Estimates for ideal, clean interfaces

crystal  functional  remark  result
hexagonal WC(10-10)/cubic LiI(100) interface  ML-r2SCAN+rVV10  this method failed a lab check: work of separation  work of separation (WoS) 0.39 J m-2
Pd(001) on top of TaC(110) (rock salt type)  ML-r2SCAN+rVV10  this method has passed no lab check, and failed one on pairs that react  interfacial cleavage energy 4.37 J m-2
hexagonal Sr(10-10)/tetragonal ScVO4(101) interface  ML-r2SCAN+rVV10  this method failed a lab check: work of separation  work of separation (WoS) 1.72 J m-2
orthorhombic YGe3(010)/cubic LiF(100) interface  ML-r2SCAN+rVV10  this method failed a lab check: work of separation  work of separation (WoS) 0.79 J m-2
cubic HfN(100)/cubic VRh3(100) interface  ML-r2SCAN+rVV10  -  work of separation (WoS) 3.67 J m-2
hexagonal MnAs(10-10)/hexagonal Ru(0001) interface  ML-r2SCAN+rVV10  -  work of separation (WoS) 2.86 J m-2
rhombohedral Pt3Te4(0001)/hexagonal Re(10-11) interface  ML-r2SCAN+rVV10  -  work of separation (WoS) 2.26 J m-2
Pnma Sr2Sn(001) on P41212 MgAs4(101)  ML-r2SCAN+rVV10  -  work of separation (WoS) 1.27 J m-2
W(111) (Im-3m)/cubic TiTc(111) interface  ML-r2SCAN+rVV10  -  work of separation (WoS) 8.31 J m-2
tetragonal Nb5Te4(100)/tetragonal LaOF(100) interface  ML-r2SCAN+rVV10  this method failed a lab check: work of separation  work of separation (WoS) 0.26 J m-2
tetragonal FeNi(100)/hexagonal LiPd(10-11) interface  ML-r2SCAN+rVV10  -  work of separation (WoS) 2.92 J m-2
Cmcm ZrSi2(010) on P-421c Pd4S(001)  ML-r2SCAN+rVV10  -  work of separation (WoS) 4.85 J m-2
hexagonal Hf2S(0001)/hexagonal CoSn(0001) interface  ML-r2SCAN+rVV10  -  work of separation (WoS) 4.54 J m-2
cubic TiN(100)/rhombohedral RbLuSe2(0001) interface  ML-r2SCAN+rVV10  this method failed a lab check: work of separation  work of separation (WoS) 0.23 J m-2
Pm-3m Ti3AlN(111) on R-3c CaCO3(10-11)  ML-r2SCAN+rVV10  this method failed a lab check: work of separation  work of separation (WoS) 1.1 J m-2
cubic ThTe(110)/hexagonal MgB2(10-11) interface  ML-r2SCAN+rVV10  -  work of separation (WoS) 1.84 J m-2
Pnma PtSi(101) on P6/mmm CoSn(10-10)  ML-r2SCAN+rVV10  -  work of separation (WoS) 2.97 J m-2
cubic BAs(110)/orthorhombic P2O5(100) interface  ML-r2SCAN+rVV10  -  work of separation (WoS) 0.5 J m-2
tetragonal V3B2(100)/cubic V(100) interface  ML-r2SCAN+rVV10  -  work of separation (WoS) 5.82 J m-2
Pm-3m YZn(100) on R-3m BaGeF6(01-12)  ML-r2SCAN+rVV10  this method failed a lab check: work of separation  work of separation (WoS) 1.25 J m-2
cubic TaN(100)/cubic ScPtSb(110) interface  ML-r2SCAN+rVV10  this method failed a lab check: work of separation  work of separation (WoS) 1.94 J m-2
hexagonal YCo5(0001)/cubic Nb(110) interface  ML-r2SCAN+rVV10  -  work of separation (WoS) 4.4 J m-2
InSe(0001) (P63/mmc)/hexagonal PrBr3(10-10) interface  ML-r2SCAN+rVV10  -  work of separation (WoS) 0.16 J m-2
R-3m Bi2Te2Se(0001) on R-3m CdCl2(0001)  ML-r2SCAN+rVV10  -  work of separation (WoS) 0.17 J m-2
tetragonal Hf3Si2(110)/orthorhombic WTe2(001) interface  ML-r2SCAN+rVV10  -  work of separation (WoS) 1.82 J m-2
C2/m CoGe(110) on Pnma Nb2C(201)  ML-r2SCAN+rVV10  -  work of separation (WoS) 4.24 J m-2
P-6m2 WC(11-20) on R-3m B13C2(0001)  ML-r2SCAN+rVV10  -  work of separation (WoS) 5.42 J m-2
orthorhombic Nb3B4(001)/tetragonal Ta4N5(001) interface  ML-r2SCAN+rVV10  -  work of separation (WoS) 3.34 J m-2
cubic ScPt3(110)/InSe(0001) (P63/mmc) interface  ML-r2SCAN+rVV10  this method failed a lab check: work of separation  work of separation (WoS) 1.36 J m-2
P4/mmm TiAl(001) on P63/mcm Sc5Ge3(0001)  ML-r2SCAN+rVV10  -  work of separation (WoS) 3.12 J m-2
hexagonal Co(0001)/monoclinic Sr2Ru3O10(100) interface  ML-r2SCAN+rVV10  -  work of separation (WoS) 1.96 J m-2
cubic SrN2O6(100)/tetragonal BaWO4(001) interface  ML-r2SCAN+rVV10  -  work of separation (WoS) 0.69 J m-2